Cu<sub>5</sub>Zn<sub>2</sub>Au<sub>4</sub> (Pbam, orthorhombic) was studied in ML-r²SCAN, where its lowest plasmon frequency equals 12.2 eV.
Ho<sub>2</sub>Sc<sub>7</sub>AlCu<sub>2</sub>B<sub>8</sub> (P31m, trigonal) was studied in ML-r²SCAN, where its lowest plasmon frequency equals 15.8 eV.
Zr<sub>3</sub>ZnGa<sub>2</sub> (Pmmn, orthorhombic) was studied in ML-r²SCAN, where its lowest plasmon frequency equals 15.6 eV.
Within ML-r²SCAN, Sr<sub>2</sub>Pt<sub>3</sub>ZnAl<sub>4</sub> (P-4m2, tetragonal) is found to have a lowest plasmon frequency of 12.9 eV.
Pt<sub>3</sub>Ba<sub>4</sub> (R-3m, rhombohedral) was studied in ML-r²SCAN, where its lowest plasmon frequency equals 8.1 eV.
Within ML-r2SCAN+rVV10, Cd<sub>4</sub>BiPd<sub>4</sub> (F-43m, cubic) is found to have a lowest plasmon frequency of 10.1 eV.
MnCoGe<sub>2</sub> (Cmcm, orthorhombic) was studied in ML-r²SCAN, where its lowest plasmon frequency equals 18.7 eV.
Within ML-r²SCAN, Sc<sub>4</sub>GaRu (P4/mmm, tetragonal) is found to have a lowest plasmon frequency of 13.5 eV.
Sc<sub>4</sub>Ir<sub>2</sub>As (Fd-3m, cubic) was studied in ML-r²SCAN, where its lowest plasmon frequency equals 14.5 eV.
Within ML-r²SCAN, Ba2Pd3InSi4 (Pmm2) is found to have a lowest plasmon frequency of 12.7 eV.
Within ML-r²SCAN, AuTi3O2 (P63/mmc) is found to have a lowest plasmon frequency of 11.2 eV.
Within ML-r²SCAN, La<sub>2</sub>Zn<sub>5</sub>Cu<sub>6</sub>Si<sub>2</sub>Ru (I4/mmm, tetragonal) is found to have a lowest plasmon frequency of 13.8 eV.
Within ML-r²SCAN, V<sub>4</sub>InC<sub>2</sub>S (P-6m2, hexagonal) is found to have a lowest plasmon frequency of 18.8 eV.
TaMn<sub>3</sub>Zn<sub>3</sub>Ga<sub>6</sub>Cu<sub>3</sub> (I4mm, tetragonal) was studied in ML-r²SCAN, where its lowest plasmon frequency equals 15.3 eV.
Within ML-r²SCAN, CaMgPd4Al2 (R-3m) is found to have a lowest plasmon frequency of 12.6 eV.
Within ML-r²SCAN, CoIrGaSi (P2, monoclinic) is found to have a lowest plasmon frequency of 21.7 eV.